1. rhombohedral RbDyS<sub>2</sub> (10-14)/orthorhombic InOF (101) heterojunction: ML-r2SCAN+rVV10 with HSE06 band edges (remark: 4f levels left out) valence offset (film less substrate) 2.33 eV
2. orthorhombic LaYO<sub>3</sub> (110)/tetragonal Bi<sub>2</sub>O<sub>2</sub>Se (101) heterojunction: ML-r2SCAN+rVV10 with HSE06 band edges valence offset (film less substrate) -1.51 eV
3. cubic Li<sub>2</sub>Te (110)/trigonal GeO<sub>2</sub> (10-11) heterojunction: ML-r2SCAN+rVV10 with HSE06 band edges valence offset (film less substrate) 3.82 eV
4. cubic CdTe (111)B/trigonal SnSe<sub>2</sub> (0001) heterojunction: ML-r2SCAN+rVV10 with HSE06 band edges valence offset (film less substrate) 1.00 eV
5. F-43m HoNiSb(100) on I-42d CuGaS2(110): ML-r2SCAN+rVV10 with HSE06 band edges (remark: 4f levels left out) valence offset (film less substrate) 0.96 eV
6. cubic RbBr (110)/orthorhombic Zn<sub>2</sub>SnO<sub>4</sub> (011) [spinel (111)] heterojunction: ML-r2SCAN+rVV10 with HSE06 band edges valence offset (film less substrate) -0.37 eV
7. C2/c Ta2O5(100) on P42/mnm GeO2(101), fit 2: ML-r2SCAN+rVV10 with HSE06 band edges valence offset (film less substrate) -0.24 eV
8. cubic SiGe (110)/orthorhombic Ba<sub>3</sub>GeO (010) heterojunction: ML-r2SCAN+rVV10 with HSE06 band edges valence offset (film less substrate) -0.15 eV